Estimated by a model fitted to DFT

surrogate DFT-HSE06 gives As on Ga's site next to Mg on Ga's site in wurtzite GaN (P63mc) (remark: shallow levels aren't counted) an Ec − ε(+1/-1) of 0.27 eV.
ML-predicted DFT-HSE06 predicts that a germanium–magnesium defect pair (Ge_i–Mg_Si) in zinc-blende SiGe (F-43m) (ordered alloy) (remark: shallow levels aren't counted) has an Ec − ε(+1/0) of 1.09 eV.
ML-DFT-HSE06 gives an iron–silicon defect pair (Fe_i–Si_C) in diamond (C) (remark: shallow levels aren't counted) an Ec − ε(+1/0) of 1.81 eV.
ML-DFT-HSE06 gives an oxygen–cadmium defect pair (O_i–Cd_Y) in cubic Y2O3 (remark: shallow levels aren't counted) an Ec − ε(0/-1) of 4.28 eV.
ML-predicted DFT-HSE06 predicts that Mo on Hf's site next to interstitial Na in monoclinic HfO2 (P21/c) (remark: shallow levels aren't counted) has an Ec − ε(+2/+1) of 2.69 eV.
estimated DFT-HSE06 gives a chromium–tin defect pair (Cr_i–Sn_Al) in corundum (Al2O3) (remark: shallow levels aren't counted) an Ec − ε(0/-1) of 2.08 eV.
surrogate DFT-HSE06 gives a silicon–aluminum defect pair (Si_Zr–Al_Hf) in HfZrO4 (Pc) (ordered alloy) (remark: shallow levels aren't counted) an Ec − ε(+2/+1) of 4.95 eV.
ML-estimated DFT-HSE06 gives a tungsten–germanium defect pair (W_Zr–Ge_Zr) in monoclinic ZrO2 (P21/c) (remark: shallow levels aren't counted) an Ec − ε(-1/-2) of 1.22 eV.
ML-estimated DFT-HSE06 predicts that an oxygen–arsenic defect pair (O_Sb–As_Sb) in GaSb (remark: shallow levels aren't counted) has an Ec − ε(+1/-1) of 0.38 eV.
estimated DFT-HSE06 gives a selenium–scandium defect pair (Se_O–Sc_Be) in wurtzite BeO (remark: shallow levels aren't counted) an Ec − ε(+2/+1) of 8.45 eV.
ML-estimated DFT-HSE06 predicts that a cobalt–silver defect pair (Co_i–Ag_Zn) in ZnO (remark: shallow levels aren't counted) has an Ec − ε(+1/0) of 0.64 eV.
ML-predicted DFT-HSE06 predicts that a vacancy–yttrium defect pair (v_B–Y_B) in c-BN (remark: shallow levels aren't counted) has an Ec − ε(-1/-2) of 2.54 eV.
ML-estimated DFT-HSE06 gives Te on O's site next to interstitial Cu in hexagonal La2O3 (P-3m1) (remark: shallow levels aren't counted) an Ec − ε(+2/+1) of 3.39 eV.
surrogate DFT-HSE06 gives C on Si's site next to interstitial K in β-Si3N4 (P63/m) (remark: shallow levels aren't counted) an Ec − ε(0/-1) of 2.41 eV.
ML-DFT-HSE06 gives a fluorine–fluorine defect pair (F_i–F_As) in GaAs (remark: shallow levels aren't counted) an Ec − ε(+1/-1) of 0.16 eV.
ML-estimated DFT-HSE06 predicts that a titanium–chlorine defect pair (Ti_Ga–Cl_P) in GaP (remark: shallow levels aren't counted) has an Ec − ε(+2/+1) of 1.4 eV.
ML-estimated DFT-HSE06 gives a hydrogen–aluminum defect pair (H_i–Al_Ca) in cubic CaF2 (remark: shallow levels aren't counted) an Ec − ε(+2/0) of 4.28 eV.
ML-estimated DFT-HSE06 predicts that a zirconium–iron defect pair (Zr_Si–Fe_Si) in alpha-quartz SiO2 (P3221) (remark: shallow levels aren't counted) has an Ec − ε(+1/0) of 6.81 eV.
surrogate DFT-HSE06 gives interstitial Na next to interstitial Na in diamond cubic Si (Fd-3m) (remark: shallow levels aren't counted) an Ec − ε(+2/0) of 0.16 eV.
ML-DFT-HSE06 gives a nitrogen–beryllium defect pair (N_S–Be_Mo) in 2H-MoS2 (P63/mmc) (remark: shallow levels aren't counted) an Ec − ε(-2/-3) of 0.3 eV.
ML-predicted DFT-HSE06 gives Sr on Ga's site next to Y on Ga's site in beta-Ga2O3 (C2/m) (remark: shallow levels aren't counted) an Ec − ε(+1/0) of 3.52 eV.
ML-DFT-HSE06 gives a tellurium–phosphorus defect pair (Te_O–P_Mg) in MgO (remark: shallow levels aren't counted) an Ec − ε(+5/+3) of 6.08 eV.